Surrogate-model predictions

Q: What does ML-HSE06 give for the Mg–Sn complex (MgMo–SnMo) in 2H-MoS2 [P63/mmc] (remark: shallow levels aren't counted)?
A: The ε(0/-1) − Ev is 0.02 eV.

Q: What does ML-HSE06 give for the B–Cl complex (BC–ClC) in beta-SiC (remark: shallow levels aren't counted)?
A: The ε(+1/0) − Ev is 2.07 eV.

Task: estimate the ML-HSE06 result for N on C's site next to O on C's site in C [Fd-3m].
Answer: binding energy Eb for (N_C–O_C)^0 formed from N_C^0 + O_C^0 (isolated defects minus complex) 3.74 eV

Q: What does surrogate HSE06 give for Si on O's site next to interstitial Ni in monoclinic HfO2 [P21/c] (remark: shallow levels aren't counted)?
A: The ε(+6/+4) − Ev is 1.91 eV.

Task: estimate the ML-HSE06 result for the Ga–Na complex (Ga_Zr–Na_i) in monoclinic ZrO2.
Answer: binding energy Eb for neutral pair from neutral constituents (isolated defects minus complex) 5.16 eV

Task: estimate the surrogate r²SCAN result for Ge migration by the interstitial mechanism in SiO2 [P3221] (α-quartz, charge -2).
Answer: migration barrier 0.93 eV

Q: What does estimated HSE06 give for the Zr–Fe complex (Zr_La–Fe_i) in A-La2O3 (remark: shallow levels aren't counted)?
A: The Ec − ε(-1/-3) is 0.1 eV.

Q: What does ML-predicted HSE06 give for the Mg–Fe complex (Mg_Si–Fe_i) in diamond cubic Si [Fd-3m]?
A: The binding energy Eb for neutral pair from neutral constituents (isolated defects minus complex) is 1.76 eV.

Task: estimate the estimated HSE06 result for the B–Be complex (BZr–BeZr) in HfZrO4 [Pc] (an ordered alloy).
Answer: binding energy Eb for (B_Zr–Be_Zr)^-1 formed from B_Zr^-1 + Be_Zr^0 (isolated defects minus complex) 1.22 eV

Q: What does estimated HSE06 give for Ga on Ge's site next to interstitial Cu in rutile GeO2 [P42/mnm] (remark: shallow levels aren't counted)?
A: The ε(+1/0) − Ev is 2.32 eV.

Task: estimate the ML-predicted r²SCAN result for Si_i migration in zincblende BAs [F-43m] (doubly positive).
Answer: migration barrier 1.65 eV

Q: What does ML-estimated HSE06 give for the Ta–Ti complex (TaW–TiW) in 2H-WS2 [P63/mmc]?
A: The binding energy Eb for (Ta_W–Ti_W)^-1 formed from Ta_W^-1 + Ti_W^0 (isolated defects minus complex) is -0.05 eV.

Task: estimate the estimated r²SCAN result for Ni_i migration in zircon-type HfSiO4 [I41/amd] (singly positive).
Answer: migration barrier 0.47 eV

Q: What does ML-predicted HSE06 give for the C–K complex (CO–KMg) in B1 MgO?
A: The binding energy Eb for Fermi energy at the conduction band edge (isolated defects minus complex) is -0.87 eV.

Task: estimate the ML-HSE06 result for the Ca–Zn complex (CaIn–ZnIn) in c-In2O3.
Answer: binding energy Eb for (Ca_In–Zn_In)^0 formed from Ca_In^0 + Zn_In^0 (isolated defects minus complex) 1.09 eV

Q: What does surrogate r²SCAN give for V_Pt-mediated Re_Pt diffusion in fcc Pt [Fm-3m]?
A: The migration barrier is 1.69 eV.

Q: What does surrogate HSE06 give for the Be–Mn complex (BeGa–MnGa) in InGaZnO4 [P2/m] (an ordered alloy) (remark: shallow levels aren't counted)?
A: The ε(+2/+1) − Ev is 0.05 eV.

Q: What does ML-HSE06 give for the vacancy–N complex (V_Ga–N_i) in wurtzite GaN [P63mc]?
A: The binding energy Eb for (V_Ga–N_i)^-2 formed from V_Ga^-2 + N_i^0 (isolated defects minus complex) is 3.19 eV.

Q: What does surrogate r²SCAN give for Ru_i migration in rhombohedral YOF [R-3m] (doubly positive)?
A: The migration barrier is 2.46 eV.

Task: estimate the surrogate r²SCAN result for W migration by the vacancy mechanism in GaAs [F-43m] (zinc-blende, on Ga's site, paired with a vacancy of Ga, charge 0).
Answer: migration barrier 2.27 eV

Q: What does surrogate HSE06 give for K_i migration in rutile SnO2 [P42/mnm] (singly positive)?
A: The migration barrier is 0.28 eV.

Task: estimate the ML-predicted HSE06 result for the Zn–K complex (Zn_Ti–K_i) in antiferrodistortive SrTiO3.
Answer: binding energy Eb for (Zn_Ti–K_i)^+1 formed from Zn_Ti^0 + K_i^+1 (isolated defects minus complex) 0.3 eV

Task: estimate the estimated r²SCAN result for Nb_i migration in rhombohedral LaAlO3 [R-3c] (doubly positive).
Answer: migration barrier 2.17 eV

Task: estimate the ML-predicted HSE06 result for Si_i migration in β-Ga2O3 [C2/m] (doubly positive).
Answer: migration barrier 1 eV